Estimates, from a fitted model

# ML-estimated Debye temperature θ_D [kelvin]; ML-estimated average volume per atom [Å³ per atom]; ML-estimated Young modulus [GPa]; ML-estimated bulk modulus B [GPa]; ML-estimated CTE [ppm/°C]
SmOs₂B₂ is 329 14.48 200 206 6.1
BaSmFe2F9 is 325 14.10 70 66 15.7
V3Pt2 is 355 14.21 240 239 9.4
Mn3Si2S6 is 287 19.87 61 42.8 12.4
LaGe₁₂Os₄ is 342 17.37 180 145 10.0
ErNi2Ti2 is 251 16.71 80 109 11.2
EuMgGe is 270 25.1 80 45.6 16.6
Zn(NO3)2 is 280 12.00 30 27.1 26.1